All results below come from a machine-learned surrogate that estimates what the named method would give; none is a calculation or measurement. Some random noise has been added.

ML-estimated r2SCAN meta-GGA puts the dopant segregation energy (best interface site relative to the semiconductor interior, negative if the interface is preferred) for Zn occupying one Si site in the interfacial region of ZrGe/Si(100) (remark: an idealized interface) at -2.1 eV.
ML-estimated r2SCAN meta-GGA | substitutional Sb on the Si site at the buried interface of amorphous Hf0.5Zr0.5O1.45N0.36-covered Si(100) (remark: an idealized interface; a learned potential made the glass) | segregation energy (best interface site versus semiconductor bulk, negative values favour pile-up) | -0.58 eV
System: Si occupying one Ge site sitting between the MoAl5 film and the Ge(111) surface (remark: an idealized interface); functional: ML-estimated r2SCAN meta-GGA; segregation energy (best interface site versus semiconductor bulk, negative values favour pile-up): about 0.19 eV.
The interfacial segregation energy obtained with ML-estimated r2SCAN meta-GGA for the RhSi/Ge(100) interface with the Mn interstitial (remark: an idealized interface) is -2.6 eV.
We consider the Co_i defect at an interface site in the Sb/SiGe(100) stack (remark: an idealized interface), for which the ML-estimated r2SCAN meta-GGA energy of segregation (dopant at the optimal interface site minus dopant in the semiconductor) is -1.3 eV.
Applied to a single P atom replacing Si in the interfacial region of amorphous CaO/Si(100) (remark: an idealized interface; a learned potential made the glass), ML-estimated r2SCAN meta-GGA gives the bulk-to-interface segregation energy as about -0.3 eV.
Within ML-estimated r2SCAN meta-GGA, the segregation energy for a single Na interstitial at an interface site in the WP2/Si(111) stack (remark: an idealized interface) comes to -2.0 eV.
